ML estimates for materials that may not exist:

Compound	Symmetry	Theory	Remark	Result
Al6Mg2PtSi4	C2/m, no. 12	ML-r²SCAN	-	bulk modulus (K) 87 GPa
Ca3TiFeAg5Sn3	P-62m	ML-r²SCAN	-	electronic DOS at the Fermi energy 0.387 per eV per atom
AuSr4	Pm-3m, no. 221	ML-r²SCAN	-	interband imaginary permittivity ε″ at 3 eV 2.03
In0.625Al0.375Sb/In0.4375Al0.375Ga0.1875Sb on InAs(001)	-	ML-HSE06 with spin–orbit coupling	-	estimated band gap of In0.625Al0.375Sb 0.75 eV
Rh2B	I4/mcm	ML-r²SCAN	-	vibrational Helmholtz energy A_vib at 1000 K -296 meV/atom
Ba2ScVO6	Fm-3m	ML-r²SCAN	-	rate of change of the band gap with pressure 10 meV/GPa
Cs3RbCe5Y15Te32	Imma	ML-r2SCAN+rVV10 shifted to the HSE06 gap	-	589 nm absorption coefficient due to k-conserving transitions 0.2 per μm
PTeTh	P4/nmm, no. 129	ML-GGA-PBEsol	-	total DOS at the Fermi energy 0.279 per eV per atom
BaPdTe	I41md, no. 109	ML-r²SCAN	-	estimated minimum vertical gap between the valence and conduction bands 0.66 eV
Ga3CoAs4	P-43m	ML-r2SCAN with spin–orbit coupling	-	spin splitting Δ_CB 0.0 meV
Bi6O12U	Pmm2, no. 25	ML-r²SCAN	-	energy offset of the second conduction band from the first 0.10 eV
TaSi2(0001)/TiAl(101) interface	-	ML-r2SCAN+rVV10	this method failed a lab check	Young's contact angle 8 °